## a-Ta₀.₅₂Si₀.₂₅Y₀.₁₈Sc₀.₀₅O₁.₀₇N₀.₇₂
ML-r²SCAN results
remark: a learned potential made the glass
E_form: -2.29 eV atom⁻¹

## a-Ge₄₆O₄₂Si₁₂
ML-r²SCAN+D3 results
remark: a learned potential made the glass
E_form: -1.06 eV atom⁻¹

## amorphous Si54Y46 oxynitride with 35% N
ML-r²SCAN results
remark: a learned potential made the glass
E_form: -2.64 eV atom⁻¹

## amorphous Al₂O₃/La₂O₃-doped SiO₂ (7.3 mol% Al₂O₃ and 4.5 mol% La₂O₃)
ML-r²SCAN results
remark: a learned potential made the glass
E_form: -3.01 eV atom⁻¹